amorphous Hf$_{0.42}$Ge$_{0.35}$Sr$_{0.23}$O$_{1.098}$N$_{0.448}$ by ML-r²SCAN+rVV10 (remark: a learned potential made the glass) -> mass per unit volume 6.7 g/cm^3
amorphous Si81Y19 oxynitride with 36% N by ML-r²SCAN+rVV10 (remark: a learned potential made the glass) -> mass per unit volume 3.2 g/cm^3
amorphous Ag$_9$Ge$_{20}$Te$_{27}$Se$_{44}$ by ML-r²SCAN+rVV10 (remark: a learned potential made the glass) -> mass per unit volume 5.2 g/cm^3
amorphous In73Si14Sn13 oxide by ML-r²SCAN+rVV10 (remark: a learned potential made the glass) -> mass per unit volume 6.3 g/cm^3